Estimates, from a fitted model

ML-estimated static dielectric constant ε(0)
NdP0.98V0.02O4, 10.4
Bi3SNSe2, 110
Zn2SeBr2O3, 6.4
Co3Ge2Ho5O16, 15.4
Br0.9Cl0.1Na (Fm-3m, No. 225), 6.2
europium scandium aluminum selenide EuSc3Al4Se12, 13.9
potassium neodymium niobium oxide KNdNb2O7, 52
calcium manganese lead oxide Ca2MnPb2O7, 25.1
Bi2Cu3Ga6S12Se3, 14.2
barium lithium tantalum sulfide BaLi2Ta2S7, 36.9
ytterbium lutetium nickel oxide Yb1.98Lu0.02NiO4, 16.9
lithium zinc fluoride LiZnF3, 9.4
Sr0.2Ba1.8TaInLa0.036O6.05, 25.9
cesium magnesium europium chloride CsMg0.95Eu0.05Cl3, 6.7
silver lead indium selenide AgPb2InSe4, 61
sodium silver tungsten oxide NaAgWO4, 8.6
potassium dysprosium oxide KDyO2, 12.3
LuTaZn2S6, 16.5
Lu2N2O2Si, 12.2
lanthanum calcium manganese oxide La0.16Ca0.84MnO3, 32.1
Ge2O8Sr2Ti, 20.6
Eu2O5S2Ti2, 27.4
Cu5O26Si9Sr3, 6.7
Na6Cu9As8O32, 7.6
CaLiV0.05P0.95C2O6, 5.9
Ti0.23Sn0.77PbO3, 162
lanthanum niobium lead selenide LaNb3Pb3Se12, 44.8
aluminum gallium oxide Al1.95Ga0.05O3, 10.2
strontium zinc tin oxide Sr2ZnSn2O7, 14.7
BaO9Te3Zr, 28.8
rubidium potassium cobalt oxide Rb0.1K0.9CoO2, 9.1
Ba2ClN, 28.1